Estimates, from a fitted model

For each compound: ML-estimated formation enthalpy [eV per atom]; ML-estimated highest zone-center phonon frequency [meV]; ML-estimated bulk modulus [GPa]
Cu0.7Ni3Zr0.3: -0.16 40 180
Ni2C: 0.07 92 218
Fe1.9424Co0.0196P0.0228O3: -1.72 84 205
Os3Sn: 0.27 25 282
Ga1.71In0.29O3: -2.20 94 174
Al4S5: -1.19 56 67
TaW2: -0.05 30 281
TaMgC2O8: -2.28 190 86